Predictions of a model fitted to DFT (not simulated directly)

crystal	space group	case	theory	remark	result
non-crystalline Cu39Si45Cl16 (at.%, density 2.401 g/cm³)	-	-	ML-r2SCAN+rVV10	a learned potential made the glass	per-atom formation energy -0.01 eV atom⁻¹
junction between AlSb0.6875As0.3125 and AlSb, pseudomorphic on GaSb(001)	-	-	ML-HSE06 + SOC	this method failed a lab check	ΔE_v (first layer relative to the second layer) -0.11 eV
Mg2Ta2Zn2O9	P-4m2	-	ML-DFT-r2SCAN	without LO-TO splitting	top zone-centre optical mode 817 1/cm
Sr11GeV24O72	Pm	-	ML-DFT-r2SCAN	-	static k value 14.0
amorphous Ti23Te43S29Se5	-	-	ML-r2SCAN with HSE06's shift	a learned potential made the glass; this method failed a lab check	predicted Tauc band gap 1.01 eV
CaF2 (calcium fluoride)	Fm-3m	H interstitial defect, growth conditions most conducive to defect formation	ML-r2SCAN with HSE06 band edges	further charges may be stable	formation energy ΔE_f with the Fermi level at the center of the bandgap 1.91 eV
Y5Te6	C2/m	-	ML-DFT-r2SCAN	-	bulk modulus K 51.4 GPa
Sc-Ir compound ScIr	Cmcm	(111) facet	ML-DFT-r2SCAN	-	WF 4.22 eV